Formula, Functional, Remark, Density [g/cm³]
amorphous Sb31As9Ag60, ML-r²SCAN+rVV10, a learned potential made the glass, 8.29